Estimated by a model fitted to DFT

We ran estimated r2SCAN+rVV10 on lithiophosphate-type Li₃PO₄(010) with a Rh(111) overlayer (remark: this method failed a lab check: a work of adhesion's change between two substrates) and found that its work of separation W_sep is 0.8 J/m2. When tugarinovite-type MoO₂(100) with an AgMg(110) overlayer is calculated with estimated r2SCAN+rVV10 (remark: this method has passed no lab check, and failed one on pairs that react), the work of separation W_sep is 1.7 J/m2.